| formula | functional | remark | change in threshold voltage [V] |
|---|---|---|---|
| amorphous SiO2/HfO2 gate stack with 3.6×10¹⁴ cations/cm² in its GaO_x dipole layer | ML-r²SCAN | a learned potential made the glass; this method failed a lab check; the HfO2 is largely crystalline | 0.13 |
| amorphous SiO2/HfO2 gate stack with 50% Ca–50% U oxide dipole layer | ML-r²SCAN | a learned potential made the glass; this method failed a lab check; the HfO2 is largely crystalline | -0.38 |
| amorphous SiO2/HfO2 gate stack with 75% Y–25% Ti oxide dipole layer | ML-r²SCAN | a learned potential made the glass; this method failed a lab check; the HfO2 is largely crystalline | -0.28 |
| amorphous SiO2/HfO2 gate stack with 75% Pb–25% Ac oxide dipole layer | ML-r²SCAN | a learned potential made the glass; this method failed a lab check; the HfO2 is largely crystalline | -0.87 |
| amorphous SiO2/HfO2 gate stack with 75% Sn–25% Zr oxide dipole layer | ML-r²SCAN | a learned potential made the glass; this method failed a lab check; the HfO2 is largely crystalline | -0.06 |
| amorphous SiO2/HfO2 gate stack with 75% Be–25% Sr oxide dipole layer | ML-r²SCAN | a learned potential made the glass; this method failed a lab check; the HfO2 is largely crystalline | -0.31 |
| amorphous SiO2/HfO2 gate stack with 75% Ac–25% Pm oxide dipole layer | ML-r²SCAN | a learned potential made the glass; this method failed a lab check; the HfO2 is largely crystalline | -0.59 |
| amorphous SiO2/HfO2 with an oxide layer of 75% Zr and 25% Pr | ML-r²SCAN | a learned potential made the glass; this method failed a lab check; the HfO2 is largely crystalline | -0.24 |
| amorphous SiO2/HfO2 gate stack with 50% Sc–50% Ti oxide dipole layer | ML-r²SCAN | a learned potential made the glass; this method failed a lab check; the HfO2 is largely crystalline | -0.07 |
| amorphous SiO2/HfO2 gate stack with 75% Yb–25% Ge oxide dipole layer | ML-r²SCAN | a learned potential made the glass; this method failed a lab check; the HfO2 is largely crystalline | -0.21 |
| amorphous SiO2/HfO2 gate stack with 75% Ho–25% Eu oxide dipole layer | ML-r²SCAN | a learned potential made the glass; this method failed a lab check; the HfO2 is largely crystalline | -0.37 |
| amorphous SiO2/HfO2 gate stack with 3.6×10¹⁴ cations/cm² in its 50% La–50% Ra oxide dipole layer | ML-r²SCAN | a learned potential made the glass; this method failed a lab check; the HfO2 is largely crystalline | -0.92 |